Predictions of a model fitted to DFT for materials that may not exist

spinel ZnCr$_{2}$O$_{4}$(111)/cubic InAs(110) interface, fit 2 | ML-r2SCAN+rVV10 (remark: this method failed a lab check) | work of separation: 1.07 J/m²
cubic Fe(100)/cubic Ir(100) interface | ML-r2SCAN+rVV10 (remark: this method failed a lab check) | work of separation: 5.71 J/m²
Fm-3m Co(110) on Cm ScAl3N4(010) [wurtzite (11-20)] | ML-r2SCAN+rVV10 (remark: this method failed a lab check) | work of separation: 2.23 J/m²
cubic GaN(110)/cubic CaO(100) interface | ML-r2SCAN+rVV10 (remark: this method failed a lab check) | work of separation: 0.96 J/m²
fcc Cu(110)/tetragonal TeO$_{2}$(110) interface | ML-r2SCAN+rVV10 (remark: this method failed a lab check) | work of separation: 1.20 J/m²
M'-GdTaO$_{4}$(010)/rutile CoF$_{2}$(100) interface | ML-r2SCAN+rVV10 (remark: this method failed a lab check) | work of separation: 1.01 J/m²
P-421m BaSe3(001) on Imma Zn2SnO4(010) [spinel (110)] | ML-r2SCAN+rVV10 (remark: this method failed a lab check) | work of separation: 1.05 J/m²
P21/c TlAsS2(001) on F-43m CdS(110) | ML-r2SCAN+rVV10 (remark: this method failed a lab check) | work of separation: 0.39 J/m²
hexagonal LaCu$_{2}$(0001)/cubic CdSe(110) interface | ML-r2SCAN+rVV10 (remark: this method failed a lab check) | work of separation: 1.60 J/m²
Fm-3m NdTe(100) on P-31m BaSb2O6(10-12) | ML-r2SCAN+rVV10 (remark: this method failed a lab check) | work of separation: 2.09 J/m²
hexagonal Ti$_{2}$AlC(0001)/trigonal ZrTe$_{2}$(0001) interface, fit 2 | ML-r2SCAN+rVV10 (remark: this method failed a lab check) | work of separation: 2.12 J/m²
tetragonal V$_{8}$N(110)/fcc Au(111) interface | ML-r2SCAN+rVV10 (remark: this method failed a lab check) | work of separation: 4.14 J/m²
monoclinic Ga$_{4}$GeO$_{8}$(001)/X$_{1}$-La$_{2}$SiO$_{5}$(100) interface | ML-r2SCAN+rVV10 (remark: this method failed a lab check) | work of separation: 1.21 J/m²
rhombohedral KNdS$_{2}$(0001)/orthorhombic Pb$_{3}$O$_{4}$(100) interface | ML-r2SCAN+rVV10 (remark: this method failed a lab check) | work of separation: 0.40 J/m²
hexagonal Mg(0001)/antifluorite K$_{2}$Te(111) interface, fit 2 | ML-r2SCAN+rVV10 (remark: this method failed a lab check) | work of separation: 0.22 J/m²
orthorhombic As$_{2}$O$_{5}$(100)/cubic NiMnSb(100) interface | ML-r2SCAN+rVV10 (remark: this method failed a lab check) | work of separation: 2.59 J/m²
orthorhombic AlGaN$_{2}$(010) [wurtzite (10-10)]/chalcopyrite AgAlTe$_{2}$(110) interface | ML-r2SCAN+rVV10 (remark: this method failed a lab check) | work of separation: 1.11 J/m²
R-3 CaMgC2O6(10-11) on I4/mmm Ca4Sb2O(001) | ML-r2SCAN+rVV10 (remark: this method failed a lab check) | work of separation: 0.65 J/m²
Fd-3m SrPd2(111) on I-42d CdSnP2(100), fit 2 | ML-r2SCAN+rVV10 (remark: this method failed a lab check) | work of separation: 2.00 J/m²
P-4m2 AlInAs2(100) [zincblende (110)] on Pnma NdScO3(001) | ML-r2SCAN+rVV10 (remark: this method failed a lab check) | work of separation: 1.89 J/m²
orthorhombic SrSn(010)/monoclinic TaAs$_{2}$(20$\bar{1}$) interface, fit 2 | ML-r2SCAN+rVV10 (remark: this method failed a lab check) | work of separation: 1.33 J/m²
1T'-MoTe$_{2}$(001)/cubic InP(100) interface | ML-r2SCAN+rVV10 (remark: this method failed a lab check) | work of separation: 0.40 J/m²
cubic ScB$_{12}$(111)/hexagonal WB$_{2}$(0001) interface, fit 2 | ML-r2SCAN+rVV10 (remark: this method failed a lab check) | work of separation: 6.68 J/m²
TiO$_{2}$(100) (P4$_{2}$/mnm)/cubic MgSe$_{2}$(110) interface | ML-r2SCAN+rVV10 (remark: this method failed a lab check) | work of separation: 0.87 J/m²